Machine-learning estimates for real and hypothetical materials (not first-principles results).

amorphous Hf67Al28Ti3Zr2 oxynitride with 33% N by ML-r2SCAN+rVV10 (remark: a learned potential made the glass) -> energy of formation ΔEf -2.89 eV per atom
a-Ge43S33Al24 by ML-r2SCAN+rVV10 (remark: a learned potential made the glass) -> energy of formation ΔEf -0.52 eV per atom
amorphous Cu44Nb36Bi20 oxide by ML-r2SCAN+rVV10 (remark: a learned potential made the glass) -> energy of formation ΔEf -2.03 eV per atom
amorphous Co67Y19Fe14 by ML-r2SCAN (remark: a learned potential made the glass) -> energy of formation ΔEf 0.03 eV per atom